A fitted model's guesses for known or invented materials

1. cubic Si(111)/cubic NaCl(110) junction, coincidence cell 3: ML-r2SCAN+rVV10 with HSE06 band edges ΔE_v (Si relative to NaCl) 4.34 eV
2. amorphous Si88Ti12 oxide: ML-HSE06 (remark: a learned potential made the glass) predicted E_g including tail states 5.39 eV
3. ScGeTaO₆ (space group No. 102), Ta–Sc antisite pair, charge: 0: ML-r²SCAN ΔE for site exchange of a nearby atom pair 0.23 eV
4. tetragonal V₃B₂(100)/CdGa₄O₇(100) (C2/c) contact: ML-r2SCAN+rVV10 with HSE06 band edges (remark: this method failed a lab check) n-type barrier height 0.16 eV
5. intermetallic WCu₆Pd₅ (space group No. 164): ML-r²SCAN modulus of rigidity (G) 60 GPa
6. Al₆Zn₄O₁₂Se (space group No. 164): ML-r²SCAN static dielectric constant κ 8.5
7. nickel aluminum silicide Ni₃AlSi₂ (space group No. 191): ML-r²SCAN predicted energy band gap 0.00 eV
8. Rb3Bi (space group P63/mmc): ML-r2SCAN+rVV10 (remark: without LO-TO splitting) highest phonon wavenumber at q = 0 (without LO–TO splitting) 107 cm-1
9. 1L HfS₂ on an Y(10-10) electrode: ML-r2SCAN+rVV10 with HSE06 band edges (remark: this method failed a lab check) n-type barrier height 0.38 eV
10. palladium copper fluoride Pd₂CuF₆ (space group No. 164): ML-r²SCAN (remark: without LO-TO splitting) highest phonon wavenumber at q = 0 (without LO–TO splitting) 489 cm-1
11. Al₀.₉Mg₀.₁O₁.₄₅/1L MoS₂ gate stack: ML-r2SCAN with hybrid band edges (remark: a learned potential made the glass; this method failed a lab check) CBO (Al₀.₉Mg₀.₁O₁.₄₅ relative to MoS₂) 2.38 eV
12. Mg0.25Zn0.75O/In0.25Al0.75N on In0.1875Ga0.8125N(10−10): ML-HSE06 + SOC (remark: this method failed a lab check) ΔE_c (In₀.₂₅Al₀.₇₅N relative to Mg₀.₂₅Zn₀.₇₅O) 0.12 eV